According to ML-r2SCAN+rVV10, TlPbCl3 (thallium lead chloride) [Pnma] has a mh* of 1.05 m0.
At the ML-r2SCAN meta-GGA level, Ba3AlTi2Si3O14F [P-1] shows a mh* of 6.3 m0.
According to ML-r2SCAN meta-GGA, Cs2SbF5 [Cmcm] has a mh* of 11.8 m0.
According to ML-r2SCAN meta-GGA, Cd6Se4S3O9F2 [Pnma] has a mh* of 4.5 m0.
According to ML-r2SCAN+U+rVV10, KPbCeBr6 [P-31c] has a mh* of 32.4 m0.
At the ML-r2SCAN+rVV10 level, CaCdZnTe3 (calcium cadmium zinc telluride) [P3m1] shows a mh* of 0.72 m0.
According to ML-r2SCAN meta-GGA, AsP6F [Pc] has a mh* of 0.78 m0.
At the ML-r2SCAN meta-GGA level, Cs2AgNbS4 (cesium silver niobium sulfide) [Pmn21] shows a mh* of 2.55 m0.
At the ML-r2SCAN+rVV10 level, BaAs2Se2S6 [P-1] shows a mh* of 1.32 m0.
At the ML-r2SCAN meta-GGA level, RbAgAc2F8 [Pmmm] shows a mh* of 18.3 m0.
According to ML-r2SCAN meta-GGA, AcAl4ZnSnN7 [P21/m] has a mh* of 1.59 m0.
At the ML-r2SCAN+rVV10 level, Rb2InPdCl9 (rubidium indium palladium chloride) [Fm-3m] shows a mh* of 2.61 m0.